Estimated by a model fitted to DFT

We ran surrogate HSE06 on the first-neighbour pair formed by the S_O substitutional defect and Si at an interstitial site in alpha-quartz SiO2 (remark: shallow levels aren't counted) and found that its transition level above valence band (+3/+2) is 0.06 eV. We ran ML-estimated HSE06 on an extra, interstitial N atom beside La substituting for Hf in Hf0.5Zr0.5O2 in hafnia's polar orthorhombic form, with Hf and Zr in alternate (001) planes and found that its binding energy with the Fermi level at the host's own trapped hole's level is -0.38 eV. When a complex of boron replacing a lanthanum atom and copper at a lanthanum site in hexagonal La2O3 is calculated with ML-estimated HSE06 (remark: shallow levels aren't counted), the position of the +3/+2 level above the VBM is 0.37 eV. When Ni hopping via vacancies in Co (space group P63/mmc) (hcp, on Co's site, paired with a vacancy of Co) is calculated with ML-estimated r2SCAN, the diffusion barrier is 0.82 eV. When a complex of a vanadium interstitial and a lithium interstitial in Si is calculated with surrogate HSE06 (remark: shallow levels aren't counted), the ε(+/0) − Ev is 0.89 eV. We ran surrogate HSE06 on a Cr_i interstitial beside C replacing a N atom in hexagonal GaN (remark: shallow levels aren't counted) and found that its +2/+1 level relative to the VBM is 1.03 eV. We ran surrogate HSE06 on the nearest-neighbour configuration of a single Ti atom replacing Ga and an interstitial C atom in β-Ga2O3 (remark: shallow levels aren't counted) and found that its transition level for +1/0 relative to the VBM is 3.53 eV. When the Cu interstitial with substitutional I on the O site as its nearest neighbour in monoclinic ZrO2 is calculated with ML-predicted HSE06, the binding energy (Fermi level at the conduction band's bottom) is 0.63 eV. When one Mn atom in place of a host Cu atom in the first coordination shell of an empty O lattice site in cuprite Cu2O is calculated with estimated HSE06, the binding energy when E_F lies at the conduction band's bottom is 0.17 eV. When the first-neighbour pair formed by interstitial Co and the Cl-on-S substitution in bulk 2H-MoS2 is calculated with ML-estimated HSE06 (remark: shallow levels aren't counted), the thermodynamic charge transition level (+1/0) from the valence band is 0.94 eV. We ran estimated HSE06 on an extra Na atom between lattice sites adjacent to Se on the O sublattice in bixbyite Y2O3 and found that its charge-conserving binding energy for Se_O(+4) + Na_i(+1) → Se_O–Na_i(+5) is -0.78 eV. We ran ML-r2SCAN on diffusing Re interstitials, q = +2 in zinc-blende AlAs and found that its migration barrier is 1.46 eV. When interstitially diffusing Pt in the +1 charge state in rutile SnO2 is calculated with ML-estimated HSE06, the rate-limiting migration barrier is 0.72 eV. When the first-neighbour pair formed by the Re_W substitutional defect and Si substituting for Se in 2H-WSe2 is calculated with ML-HSE06 (remark: shallow levels aren't counted), the ε(0/-1) referenced to the valence band edge is 0.7 eV. We ran ML-HSE06 on C on B's site next to Ti on B's site in h-BN (remark: shallow levels aren't counted) and found that its position of the -1/-2 level above the VBM is 5.34 eV. When the Ge_Si-Mn_i pair in β-Si3N4 is calculated with ML-predicted HSE06 (remark: shallow levels aren't counted), the +1/0 level relative to the VBM is 3.03 eV.